About these data: all values are estimated by a machine-learned model of the named method and are neither calculated nor measured. Some random noise has been added.

The dopant segregation energy that ML-predicted r2SCAN assigns to the Y3Si5/SiGe(001) interface with S on a host lattice site (remark: an idealized interface) is about -2.8 eV.
Method: ML-predicted r2SCAN; property: interface segregation energy; structure: Bi at a site normally held by Si at the interface between Ti and SiGe(110) (remark: an idealized interface); value: -1.20 eV.
In the ML-predicted r2SCAN description of a single Te atom replacing Si at the interface between Cu and Si(001) (remark: an idealized interface), the bulk-to-interface transfer energy (dopant energy at the best interface site minus that in the semiconductor) is about -2.1 eV.
In the ML-predicted r2SCAN description of Te on the Si sublattice at the interface that Si(110) forms with ScGa3 (remark: an idealized interface), the solute segregation energy (energy with the dopant at its preferred interface site less that with it in the semiconductor) is -2.9 eV.
ML-predicted r2SCAN predicts the segregation energy (best interface site versus semiconductor bulk, negative values favour pile-up) for the S interstitial at the interface between PtGe2 (CaCl2 type) and Si(001) (remark: an idealized interface) to be -2.0 eV.
[ML-predicted r2SCAN] The bulk-to-interface transfer energy (dopant energy at the best interface site minus that in the semiconductor) for S occupying one Ge site at an interface site in the Zn/Ge(001) stack (remark: an idealized interface) is about -2.8 eV.
When an extra Co atom between lattice sites where ErS meets Si(111) (remark: an idealized interface) is treated with ML-predicted r2SCAN, the segregation energy (minimum dopant energy over interface sites minus its energy within the semiconductor) is -1.4 eV.
In the case of interstitial O sitting between the amorphous Sc0.9Al0.1O1.5 film and the Si(001) surface (remark: an idealized interface; a learned potential made the glass), the dopant segregation energy (positive if the dopant prefers the semiconductor interior to every interface site) from ML-predicted r2SCAN is -0.9 eV.
In the ML-predicted r2SCAN description of the Hf3Si2/Si(001) interface with S at a site normally held by Si (remark: an idealized interface), the interfacial dopant segregation energy is -2.62 eV.
When a single Sc interstitial located at the Si(001)/Pd (fcc) boundary (remark: an idealized interface) is treated with ML-predicted r2SCAN, the energy of segregation (dopant at the optimal interface site minus dopant in the semiconductor) is about -2.9 eV.
Method: ML-predicted r2SCAN; property: interfacial segregation energy (energy at the preferred interface site, taking the semiconductor interior as zero); structure: B substituting for Si at the interface that Si(110) forms with Mo3Ge (A15) (remark: an idealized interface); value: -0.69 eV.
